Surrogate-model predictions for real and hypothetical materials (not first-principles results)

crystal; space group; theory; S-wave velocity V_S [km/s]
orthorhombic Al₂GaPdSr; Imm2, #44; ML-DFT (r2SCAN); 2.64
orthorhombic Ga₃NbTi₂; Cmcm, #63; ML-DFT (r2SCAN); 3.36